Estimates, from a fitted model

# ML-estimated band gap [electron-volts]; ML-estimated bulk modulus [GPa]
C2/m Ga₁.₉₇Cu₀.₀₃O₃ is 4.6, 190
I4̄2m KAg₂Sb₀.₉₅Bi₀.₀₅S₄ is 2.1, 32
In₁.₁₈Tl₀.₈₂O₃ is 2.2, 170
CaLaSeO is 2.1, 75
Na₂SrSiS₄ is 4.3, 36
In₂NiSe₄ is 1.0, 36
SrCu₂Te₂ is 1.6, 49
DySmIn₈Br₉ is 1.8, 23
CsLaYb₄Se₈ is 1.5, 49
Y₂SiS₅ is 2.8, 66
K2IrO3 is 0.36, 58
Cs₂CoF₄ is 4.4, 29
AlN₀.₉₉P₀.₀₁ is 6.0, 210
Ga₀.₉₉₇₉Zn₀.₀₀₂₁N is 3.3, 200
Cs₃Sb₁.₁₆Bi₀.₈₄Cl₉ is 2.8, 15
AlTl₂GaSnSe₆ is 1.9, 24
Y₀.₅₄Sm₀.₄₆Ag₀.₄Te₂ is 0.69, 47
TiS0.05Se1.95 is 0.08, 38
Li₀.₉₆Na₀.₀₄ScO₂ is 6.2, 120
Na4MgMn2AlF13 is 6.5, 69
KAlSnS₄ is 2.9, 19
CuIn₀.₈Ga₀.₂Se₂ is 1.1, 58
Fe₂Se₂O₇ is 2.4, 53
Pt₀.₉₇S₁.₉₂Se₀.₀₈ is 0.9, 50
GaBi₀.₀₄As₀.₉₆ is 1.1, 73
Cu₀.₉₄Tl₀.₀₆InTe₂ is 1.0, 41
CaMg₀.₄Cu₀.₆Si₂O₆ is 3.6, 110
FeLi₂NO₅ is 2.6, 63
Cd₀.₉₉In₀.₀₁S is 2.5, 61
BaFe₂(AsO₄)₂ is 2.4, 59
PAuO is 1.7, 49
Ga4FeSb2Se10 is 1.5, 35